Estimates, from a fitted model

# ML-estimated coefficient of thermal expansion [10⁻⁶/K]; ML-estimated incompressibility [GPa]
ReLa2GeO7 | 8.1 142
Co0.75Pt0.25 | 12.5 209
Zn2GeS4 | 8.4 53
Cu2Nb | 11.4 170
AlAuGe | 14.7 102